Estimated by a model fitted to DFT

Pn-3m Cu2O(110) with a Pm-3m BaZrO3(100) overlayer
functional: surrogate r²SCAN+rVV10
work of separation: 1.66 J/m2

P213 CoSi(100) with a Fd-3m PrMg2(111) overlayer
functional: surrogate r²SCAN+rVV10
work of separation: 2.93 J/m2

R-3c InBO3(10-11) with a Pbcn W2C(010) overlayer
functional: surrogate r²SCAN+rVV10
remark: this method failed a lab check: work of separation
work of separation: 2.48 J/m2

Fd-3m LiGa(111) on P63mc MgTe(10-10)
functional: surrogate r²SCAN+rVV10
remark: this method failed a lab check: work of separation
work of separation: 0.71 J/m2

P63/mcm Zr5Al3C(10-11) with a P6/mmm YB2(10-10) overlayer
functional: surrogate r²SCAN+rVV10
work of separation: 4.64 J/m2

R3m MoS2(0001) with a R32 Ni3S2(10-11) overlayer
functional: surrogate r²SCAN+rVV10
remark: this method failed a lab check: work of separation
work of separation: 0.51 J/m2

P21/c Ca3WO6(010) with a Cmcm Y3Ge4(001) overlayer
functional: surrogate r²SCAN+rVV10
remark: this method failed a lab check: work of separation
work of separation: 1.74 J/m2

Pm-3n Mo3Si(111) on Cmcm TiSi2(010)
functional: surrogate r²SCAN+rVV10
work of separation: 4.43 J/m2

P-3m1 CaI2(0001) with a Cmcm YGe3(001) overlayer
functional: surrogate r²SCAN+rVV10
remark: this method failed a lab check: work of separation
work of separation: 0.28 J/m2

R-3m RbLuS2(0001) on P63mc CdBr2(0001)
functional: surrogate r²SCAN+rVV10
work of separation: 0.24 J/m2

P6/mmm YGa2(10-11) on Pnma ScAlO3(100)
functional: surrogate r²SCAN+rVV10
remark: this method failed a lab check: work of separation
work of separation: 1.35 J/m2

Fm-3m ScS(100) on Fm-3m CaF2(110)
functional: surrogate r²SCAN+rVV10
remark: this method failed a lab check: work of separation
work of separation: 0.97 J/m2